Rough figures, taken from calculations and perturbed at random

When a substitutional F impurity at the O site in rock salt MgO is calculated with approximate HSE06 (remark: at or just beyond a band edge in HSE06), the charge-state transition level (−/+) referenced to the VBM is 7.11 eV.
When B on Al's site next to Sc on Al's site in wurtzite AlN (P63mc) is calculated with approximate HSE06, the charge-state transition level (−/0) referenced to the VBM is 5.57 eV.
We ran approximate HSE06 on a substitutional W impurity at the In site neighboring a Zn antisite on the Ga site in monoclinic InGaZnO₄ (No. 10) (chemically ordered alloy) and found that its charge-state transition level (+/2+) referenced to the VBM is 2.23 eV.
We ran approximate HSE06 on a substitutional Ca impurity at the Hf site neighboring a substitutional W impurity at the Hf site in monoclinic HfO₂ (No. 14) (remark: the host may rearrange around Ca_Hf–W_Hf(+3); the host may rearrange around Ca_Hf–W_Hf(+2)) and found that its charge-state transition level (2+/3+) referenced to the VBM is 0.45 eV.
When a substitutional Sc impurity at the Si site neighboring a Si antisite on the C site in 4H-SiC is calculated with approximate HSE06, the charge-state transition level (0/+) referenced to the VBM is 1.08 eV.
When F on O's site next to Ti on Hf's site in HfZrO4 (Pc) (an ordered alloy) is calculated with approximate HSE06, the charge-state transition level (+/2+) referenced to the VBM is 0.39 eV.
When a substitutional Ga impurity at the Zr site neighboring an O vacancy in monoclinic ZrO₂ (No. 14) is calculated with approximate HSE06, the charge-state transition level (3−/2−) referenced to the VBM is 5.42 eV.
We ran approximate HSE06 on C on Al's site next to C on Al's site in alpha-Al2O3 (R-3c) (remark: C_Al–C_Al(-4) may not be converged) and found that its charge-state transition level (4−/2−) referenced to the VBM is 6.18 eV.
We ran approximate HSE06 on a substitutional C impurity at the Ga site neighboring a substitutional Mn impurity at the Ga site in α-GaN and found that its charge-state transition level (2+/3+) referenced to the VBM is 0.48 eV.
When a substitutional Ag impurity at the Zn site neighboring an O vacancy in wurtzite ZnO is calculated with approximate HSE06, the charge-state transition level (−/+) referenced to the VBM is 1.49 eV.
When a substitutional S impurity at the O site neighboring a native O interstitial in beta-Ga₂O₃ (No. 12) is calculated with approximate HSE06, the charge-state transition level (2−/0) referenced to the VBM is 4.28 eV.
When a vacancy of Ge next to interstitial H in alpha-quartz GeO2 (P3121) is calculated with approximate HSE06 (remark: v_Ge–H_i(+1) can rearrange into a lower defect; v_Ge–H_i can rearrange into a lower defect), the charge-state transition level (0/+) referenced to the VBM is 2.57 eV.